F-43m SiGe(110) on I-42d CdSnP2(101); ML-r2SCAN+rVV10 with HSE06 band edges; valence band offset Ev(SiGe) − Ev(CdSnP₂) 0.44 eV
amorphous As₆Sb₂₆Te₆₀S₈ (at.%); ML-r2SCAN+D3 (remark: a learned potential made the glass); estimated electronic band gap ignoring tail states 0.96 eV
NbN/AlGaAs₂(110) Schottky contact; ML-r2SCAN; interface energy per unit area 0.52 J/m^2
Zr [P6/mmm], dilute Co solute; ML-r2SCAN; heat of solution with respect to the pure elemental solute 0.89 eV
Bi₂(NpO₃)₂(NpO₄) [C2/c]; ML-r2SCANh (remark: without LO-TO splitting); highest optical phonon frequency at Γ 683 1/cm
In0.375Ga0.625As0.0625Sb0.9375/InAs0.5P0.5 on GaAs(001); ML-HSE06 + spin-orbit coupling (remark: this method failed a lab check); valence band offset Ev(In₀.₃₇₅Ga₀.₆₂₅As₀.₀₆₂₅Sb₀.₉₃₇₅) − Ev(InAs₀.₅P₀.₅) 1.17 eV
AgNiVO₄ [P31c]; ML-r2SCAN+rVV10; ΔEf -1.66 eV/atom
KAgISi₆ [P1]; ML-r2SCAN+rVV10; estimated bandgap energy 0.09 eV
a-Al₂O₃ covered by crystalline SrC, with 4.5 O/nm² at the interface; ML-r2SCAN (remark: a learned potential made the glass; this method failed a lab check); effective metal work function 3.35 eV
InGaSb2 [P-4m2], interstitial P; an ML model of the study of a defect (r2SCAN+rVV10, against HSE06's band edges) (remark: further charges may be stable); E_f(defect) at EF = (EV + EC)/2 for the most favorable chemical potentials 2.48 eV
PtCuAu₂ [P4/mmm], (2 2 1)-oriented surface; an ML model of the study of adsorption in HSE06+D4 (starting from r2SCAN's structures); HSE06-D4 Ead of C 2.82 eV
monolayer InSe on NbC(100); ML-r2SCAN+rVV10 with HSE06 band edges (remark: this method failed a lab check); ΦBn -0.02 eV
Nd₂Ru₂O₇ [Fd3̄m]; ML-PBEsol+U (remark: without LO-TO splitting); highest optical phonon frequency at Γ 666 1/cm
fcc Ni, dilute Mn solute; ML-r2SCAN; heat of solution with respect to the pure elemental solute -0.43 eV
PtS [P4₂/m], Hᵢ, at the allowed chemical potentials that minimize its formation energy; ML-r2SCAN with HSE06 band edges (remark: further charges may be stable); ΔHf (EF = E_VBM + Eg/2) 0.69 eV
dwornikite (NiSO₄·H₂O); ML-HSE06; electronic dielectric constant 2.72